Estimated by a model fitted to DFT

Calculations on a nearest-neighbor pair of a Mg atom occupying a Zn site and an Al_In substitution in InGaZnO4 (P2/m) (an ordered alloy) with ML-estimated HSE06 yield a complex binding energy, Al_In(+1) + Mg_Zn(0) → Al_In–Mg_Zn(+1) of 0.01 eV. With estimated HSE06, we obtain for one Te atom in place of a host Si atom and one O atom in place of a host C atom on neighbouring sites in 4H-SiC (P63mc) a binding energy of the complex formed via O_C(0) + Te_Si(+1) → O_C–Te_Si(+1) of 2.32 eV. Calculations on B replacing a Mo atom next to Zr at a Mo site in 2H-MoS2 (P63/mmc) with estimated HSE06 yield a binding energy with pair and constituents neutral of 0.9 eV. Calculations on the N interstitial in the first coordination shell of the Na_Al substitutional defect in wurtzite AlN with surrogate HSE06 yield a binding energy of the complex formed via Na_Al(+1) + N_i(+2) → Na_Al–N_i(+3) of 2.17 eV. With estimated HSE06, we obtain for the nearest-neighbour configuration of the S vacancy and a single Cr interstitial in zinc-blende ZnS a complex binding energy, v_S(+2) + Cr_i(+2) → v_S–Cr_i(+4) of -1.34 eV. With ML-estimated HSE06, we obtain for the Zr_Ti-O_i pair in anatase TiO2 a defect-pair binding energy for Zr_Ti(0) + O_i(+1) → Zr_Ti–O_i(+1) of 0.06 eV. Calculations on the F_O substitutional defect and an interstitial C atom side by side in α-quartz SiO2 with estimated HSE06 yield a binding energy associated with F_O(+1) + C_i(+1) → F_O–C_i(+2) of -0.72 eV. Calculations on an O_Ge substitution next to a Sb_Ge substitution in alpha-Ge with ML-HSE06 yield a pair binding energy for a Fermi level at the valence band's top of 0.5 eV. With ML-predicted HSE06, we obtain for the nearest-neighbour configuration of W substituting for Al and Si on the Al sublattice in θ-Al2O3 an association energy for Si_Al(-1) + W_Al(-1) → Si_Al–W_Al(-2) of 0.67 eV. With ML-HSE06, we obtain for Li at an interstitial site in the first coordination shell of a single Ba atom replacing B in zinc-blende BN a complex binding energy, Ba_B(+1) + Li_i(+1) → Ba_B–Li_i(+2) of 0.45 eV. With estimated HSE06, we obtain for the As_Ga-Li_i complex in zinc-blende GaAs (F-43m) an energy lowering upon pairing, As_Ga(0) + Li_i(+1) + 2 e⁻ → As_Ga–Li_i(-1) of 0.37 eV. Calculations on W occupying one Hf site adjacent to a single B atom replacing Hf in HfZrO4 (Pc) (an ordered alloy) with ML-estimated HSE06 yield a pair binding energy at total charge -5 of -0.08 eV. With estimated HSE06, we obtain for a V_W vacancy beside F substituting for Se in bulk 2H-WSe2 a binding energy for F_Se(0) + v_W(-2) → F_Se–v_W(-2) of 2.27 eV. With surrogate HSE06, we obtain for a vacant Al site next to F at an interstitial site in zinc-blende AlAs a binding energy (positive if they attract) (v_Al(-1) + F_i(-1) → v_Al–F_i(-2)) of 0.74 eV. Calculations on the nearest-neighbour pair of Cu substituting for Ga and F occupying one O site in β-Ga2O3 with surrogate HSE06 yield a binding energy (positive if they attract) (Cu_Ga(-2) + F_O(+1) → Cu_Ga–F_O(-1)) of 1.51 eV. With estimated HSE06, we obtain for In occupying one C site adjacent to a single Li interstitial in C (Fd-3m) a pair binding energy (In_C(-1) + Li_i(+1) → In_C–Li_i(0)) of 2.3 eV. Calculations on B substituting for In paired with a single P atom replacing In at nearest-neighbour distance in zinc-blende InP (F-43m) with surrogate HSE06 yield a fixed-charge binding energy for B_In(0) + P_In(+1) → B_In–P_In(+1) of 0.12 eV. Calculations on the Cu interstitial as a nearest neighbour of S substituting for Si in diamond cubic Si (Fd-3m) with ML-predicted HSE06 yield a binding energy (positive if they attract) (S_Si(0) + Cu_i(+1) → S_Si–Cu_i(+1)) of 0.94 eV. With surrogate HSE06, we obtain for a complex of a vacancy on the In site and a Li atom at an interstitial site in bixbyite In2O3 (Ia-3) a pair binding energy for a Fermi level at mid-gap of 0.95 eV. With estimated HSE06, we obtain for the nearest-neighbour configuration of Zn on the Cd sublattice and a single K interstitial in zinc-blende CdTe (F-43m) a binding energy, neutral complex from neutral partners of 0.07 eV. Calculations on the N_O-Si_O complex in monoclinic HfO2 with ML-HSE06 yield a complex binding energy with E_F at mid-gap of 2.5 eV. With ML-HSE06, we obtain for the Ga_Sb-K_i complex in zinc-blende GaSb (F-43m) a binding energy (Fermi level at mid-gap) of 0.67 eV. With ML-predicted HSE06, we obtain for the first-neighbour pair formed by the Hf-on-Zr substitution and W occupying one Zr site in monoclinic ZrO2 a charge-conserving binding energy for Hf_Zr(0) + W_Zr(+1) → Hf_Zr–W_Zr(+1) of 0.03 eV. Calculations on substitutional W on the Sc site next to Ti at a site normally held by Sc in C-type Sc2O3 with estimated HSE06 yield a binding energy (positive if they attract) (Ti_Sc(-1) + W_Sc(-2) → Ti_Sc–W_Sc(-3)) of 0.05 eV.